{"compound": "niobium diboride (0001)/gallium arsenide (110) junction", "method": "ML-r2SCAN+rVV10", "remark": "this method failed a lab check", "work of interfacial separation [J m-2]": 3.02}
{"compound": "beryllium oxide (11-20)/nickel monosilicide (111) junction", "method": "ML-r2SCAN+rVV10", "remark": "this method failed a lab check", "work of interfacial separation [J m-2]": 1.05}
{"compound": "Hf5Al3N(10-10)/titanium monoxide (201) junction", "method": "ML-r2SCAN+rVV10", "remark": "this method failed a lab check", "work of interfacial separation [J m-2]": 2.60}
{"compound": "manganese bismuth (10-10)/germanium(111) junction", "method": "ML-r2SCAN+rVV10", "remark": "this method failed a lab check", "work of interfacial separation [J m-2]": 1.42}
{"compound": "Fm-3m PtIn2(110) on Fm-3m Fe3Al(100)", "method": "ML-r2SCAN+rVV10", "remark": "this method failed a lab check", "work of interfacial separation [J m-2]": 2.62}
{"compound": "Cmce KO(110) on Fd-3m C(100)", "method": "ML-r2SCAN+rVV10", "remark": "this method failed a lab check", "work of interfacial separation [J m-2]": 1.26}
{"compound": "ditungsten boride (101)/Mo5Ge3(110) junction", "method": "ML-r2SCAN+rVV10", "remark": "this method failed a lab check", "work of interfacial separation [J m-2]": 5.12}
{"compound": "cadmium telluride (110)/calcium molybdate (101) junction", "method": "ML-r2SCAN+rVV10", "remark": "this method failed a lab check", "work of interfacial separation [J m-2]": 0.35}
{"compound": "digallium pentatelluride (121)/ScAlN2(100) [wurtzite (11-20)] junction", "method": "ML-r2SCAN+rVV10", "remark": "this method failed a lab check", "work of interfacial separation [J m-2]": 1.11}
{"compound": "BaAg5(10-10)/Si3Ge(110) [diamond structure (100)] junction", "method": "ML-r2SCAN+rVV10", "remark": "this method failed a lab check", "work of interfacial separation [J m-2]": 1.81}
{"compound": "F-43m ZnS(110) on Fm-3m LiCl(100)", "method": "ML-r2SCAN+rVV10", "remark": "this method failed a lab check", "work of interfacial separation [J m-2]": 0.26}
{"compound": "distrontium silicide (001)/CuPN2(100) junction", "method": "ML-r2SCAN+rVV10", "remark": "this method failed a lab check", "work of interfacial separation [J m-2]": 2.52}
{"compound": "beryllium oxide (0001)A/bismuth germanate (110) junction", "method": "ML-r2SCAN+rVV10", "remark": "this method failed a lab check", "work of interfacial separation [J m-2]": 1.70}
{"compound": "magnesium germanide (110)/barium hydride bromide (001) junction", "method": "ML-r2SCAN+rVV10", "remark": "this method failed a lab check", "work of interfacial separation [J m-2]": 0.40}
{"compound": "trigonal silicon nitride (10-10)/ZrRh3(111) junction", "method": "ML-r2SCAN+rVV10", "remark": "this method failed a lab check", "work of interfacial separation [J m-2]": 3.43}
{"compound": "Fm-3m PbF2(110) on I41/a SrAu2O4(100)", "method": "ML-r2SCAN+rVV10", "remark": "this method failed a lab check", "work of interfacial separation [J m-2]": 1.22}
{"compound": "zirconium nitride (100)/Bi2Al4O9(001) junction", "method": "ML-r2SCAN+rVV10", "remark": "this method failed a lab check", "work of interfacial separation [J m-2]": 1.34}
{"compound": "yttrium scandate (001)/barium zirconate (110) junction", "method": "ML-r2SCAN+rVV10", "remark": "this method failed a lab check", "work of interfacial separation [J m-2]": 3.11}
{"compound": "Pnma SnSe(100) on F-43m GaSb(111)B, fit 2", "method": "ML-r2SCAN+rVV10", "remark": "this method failed a lab check", "work of interfacial separation [J m-2]": 0.53}
{"compound": "tantalum monoboride (111)/iron monosilicide (100) junction", "method": "ML-r2SCAN+rVV10", "remark": "this method failed a lab check", "work of interfacial separation [J m-2]": 4.69}
{"compound": "trigonal silicon nitride (10-10)/MgCu2(111) junction", "method": "ML-r2SCAN+rVV10", "remark": "this method failed a lab check", "work of interfacial separation [J m-2]": 2.98}
{"compound": "dizirconium silicide (001)/barium nickelate (11-20) junction", "method": "ML-r2SCAN+rVV10", "remark": "this method failed a lab check", "work of interfacial separation [J m-2]": 5.53}
{"compound": "iron(110)/gallium antimonide (100) junction, fit 2", "method": "ML-r2SCAN+rVV10", "remark": "this method failed a lab check", "work of interfacial separation [J m-2]": 2.52}
{"compound": "rhenium(0001)/copper gallium sulfide (101) junction, fit 2", "method": "ML-r2SCAN+rVV10", "remark": "this method failed a lab check", "work of interfacial separation [J m-2]": 2.06}
{"compound": "barium dititanate (10-1)/HgCdTe2(001) [zincblende (100)] junction", "method": "ML-r2SCAN+rVV10", "remark": "this method failed a lab check", "work of interfacial separation [J m-2]": 0.43}
{"compound": "diplatinum silicide (101)/tetragonal yttrium disilicide (001) junction", "method": "ML-r2SCAN+rVV10", "remark": "this method failed a lab check", "work of interfacial separation [J m-2]": 2.71}
{"compound": "Ge4As2Te7(0001)/zinc oxide (10-10) junction", "method": "ML-r2SCAN+rVV10", "remark": "this method failed a lab check", "work of interfacial separation [J m-2]": 0.52}
{"compound": "aluminum(100)/zinc aluminum selenide (001) junction, fit 2", "method": "ML-r2SCAN+rVV10", "remark": "this method failed a lab check", "work of interfacial separation [J m-2]": 0.70}
{"compound": "I4/mmm ZrH2(101) on Im-3m V(100)", "method": "ML-r2SCAN+rVV10", "remark": "this method failed a lab check", "work of interfacial separation [J m-2]": 3.27}
{"compound": "KDyS2(0001)/Hf2Ge(211) junction", "method": "ML-r2SCAN+rVV10", "remark": "this method failed a lab check", "work of interfacial separation [J m-2]": 0.33}
{"compound": "V3B4(110)/indium nitride (11-20) junction", "method": "ML-r2SCAN+rVV10", "remark": "this method failed a lab check", "work of interfacial separation [J m-2]": 2.74}
{"compound": "Im-3m W(100) on P4/mmm NbIr(101)", "method": "ML-r2SCAN+rVV10", "remark": "this method failed a lab check", "work of interfacial separation [J m-2]": 5.43}